Estimates, from a fitted model

ML-estimated average volume per atom [Å³ per atom]
SmAlIn3Sb5: 29.4
Ba₁.₆Sr₀.₄TbSbO₆: 15.03
C₄H₃ZnI₂N₂: 17.55
CsMn3Si2P6Te25: 32.3
Nb₄O₉: 12.63
Sr₄LiTa₃O₁₂: 13.03
YbNiGe: 17.26
Rb₂SmF₅ (Pna2₁): 19.65
CeIn3Ni2: 19.83
Ti₂SeN₂: 13.02
ScCoO₃: 9.44
KTb2Cd10: 24.1
PH₈BrN₄ (P4/nbm): 10.88
NaSnHN₂: 13.36
Y₃Ga: 27.5
AgSiNO: 12.85
NiPt4: 14.29
Tm₂MgPb: 26.3
MgRu2C10O10: 16.71
Ho₂Mn₃Ag₉P₇: 17.45
Ge₂O₃F₂: 11.56
KEr10Ga3S20: 22.4
B₄H₂Se₅: 20.1
Cs₃Cu₃Cl₇.₇₆Br₀.₂₄OH: 26.4